# Neural-network predictions for materials that may not exist (not first-principles results)

ML PtS2 contacted by CoSi2(111) by ML-r2SCAN+rVV10 -> rigid work of separation 0.6 J m-2
ML PtTe2 contacted by TiTe2 by ML-r2SCAN+rVV10 -> rigid work of separation 0.3 J m-2
monolayer InSe on NiSi2(110) by ML-r2SCAN+rVV10 -> rigid work of separation 0.3 J m-2
ML InSe contacted by Cu(100) by ML-r2SCAN+rVV10 -> rigid work of separation 0.9 J m-2
ML α-In2Se3 (tetrahedral In down) contacted by WSi2(110) by ML-r2SCAN+rVV10 -> rigid work of separation 1.7 J m-2
ML PtTe2 contacted by Ru(10-10) by ML-r2SCAN+rVV10 -> rigid work of separation 2.3 J m-2
ML ZrNCl contacted by Re(0001) by ML-r2SCAN+rVV10 -> rigid work of separation 0.5 J m-2
ML antimonene contacted by Ir(111) by ML-r2SCAN+rVV10 -> rigid work of separation 1.9 J m-2
ML SnSe contacted by NiSi2(111) by ML-r2SCAN+rVV10 -> rigid work of separation 1.0 J m-2
ML BiOCl contacted by PdBi2 by ML-r2SCAN+rVV10 -> rigid work of separation 0.3 J m-2
ML SnSe2 contacted by Co(10-10) by ML-r2SCAN+rVV10 -> rigid work of separation 4.9 J m-2
ML Bi2Se3 contacted by Pd(100) by ML-r2SCAN+rVV10 -> rigid work of separation 2.3 J m-2
monolayer ZrNCl on Ga(010) by ML-r2SCAN+rVV10 -> rigid work of separation 0.2 J m-2
ML ZrS3 contacted by Ru(10-10) by ML-r2SCAN+rVV10 -> rigid work of separation 4.4 J m-2
ML SnS2 contacted by Ag(100) by ML-r2SCAN+rVV10 -> rigid work of separation 0.9 J m-2
ML SnSe2 contacted by Pd(111) by ML-r2SCAN+rVV10 -> rigid work of separation 2.0 J m-2